# Learned estimates of DFT results for possibly hypothetical materials (not first-principles results)

| compound | space group | functional | remark | result |
|---|---|---|---|---|
| stack of two YCI monolayers | - | ML-r2SCAN+rVV10 | this method failed a lab check | reversible work of separation per unit interface area 0.238 J m-2 |
| non-crystalline Si0.53Al0.38Y0.09O1.77 | - | ML-r²SCAN | a learned potential made the glass | estimated gap with tail states 4.60 eV |
| AlF3 (01−12) (rhombohedral trifluoride structure)–Cu (111) interface | - | ML-r2SCAN+rVV10 | this method failed a lab check | interfacial cleavage energy 0.38 J m-2 |
| 1L α-In2Se3 (tetrahedral In down) in contact with Y (0001) | - | ML-r2SCAN+rVV10 | - | work per unit area to rigidly separate the interface 5.78 J m-2 |
| BaZnOTe | C2/m | ML-r2SCAN+rVV10 | without LO-TO splitting | highest-frequency Γ mode without LO–TO splitting 588 cm^-1 |
| Pnma MoGe2(101) on F-43m ScNiBi(110) | - | ML-r2SCAN+rVV10 with HSE06 band edges | this method failed a lab check | E_c − E_F at the interface 0.15 eV |
| tetragonal Ti4Fe5Ga (110) | P4/mmm, #123 | ML-r²SCAN | - | specific surface energy 2.45 J m-2 |
| film of AuGa2 on CdZnTe2 (001) | - | ML-r²SCAN | - | interfacial energy per unit area (γ_int) 0.53 J m-2 |